Machine-learning estimates, not calculations

1. P-3m1 Mg3Sb2(10-11) on Fm-3m PbTe(111): estimated r²SCAN+rVV10 work of interfacial separation 0.7 J m⁻²
2. Ta$_2$Ni (101)/K$_2$Se$_3$ (110) junction: estimated r²SCAN+rVV10 (remark: this method failed a lab check: work of separation) work of interfacial separation 2.8 J m⁻²
3. Sr$_3$SnO (110)/HfO$_2$ (011) [Pbca] junction: estimated r²SCAN+rVV10 (remark: this method failed a lab check: work of separation) work of interfacial separation 1.4 J m⁻²
4. Zr$_2$Se (010)/rhombohedral InSe (0001) junction: estimated r²SCAN+rVV10 (remark: this method failed a lab check: work of separation) work of interfacial separation 1.7 J m⁻²
5. ZrTe (10-10)/tetragonal ZrO$_2$ (100) junction: estimated r²SCAN+rVV10 (remark: this method failed a lab check: work of separation) work of interfacial separation 0.4 J m⁻²
6. NdB$_6$ (111)/Os (0001) junction: estimated r²SCAN+rVV10 work of interfacial separation 3.4 J m⁻²
7. Cmcm SrSn(010) on R-3m B(10-11): estimated r²SCAN+rVV10 (remark: this method failed a lab check: work of separation) work of interfacial separation 1.7 J m⁻²
8. Ba$_3$Nb$_2$O$_8$ (0001)/AlN (0001)A junction: estimated r²SCAN+rVV10 work of interfacial separation 2.5 J m⁻²
9. Fm-3m Al(100) on Pm-3m Ti3AlN(100): estimated r²SCAN+rVV10 work of interfacial separation 3.1 J m⁻²
10. Ni (100)/Mg$_2$Ge (111) junction: estimated r²SCAN+rVV10 (remark: this method failed a lab check: work of separation) work of interfacial separation 2.3 J m⁻²
11. P63/mmc Re(0001) on Pnma Ir2Si(001): estimated r²SCAN+rVV10 work of interfacial separation 4.4 J m⁻²
12. Au (001) on a LaInO$_3$ (001) substrate: estimated r²SCAN+rVV10 (remark: this method failed a lab check: a work of adhesion's change between two substrates) work of separation (WoS) 1.2 J m⁻²